Sr₃MoW₂S₈O₄ (space group #14), (001) facet, from the bulk band edges by ML-HSE06 => ionisation energy 6.87 eV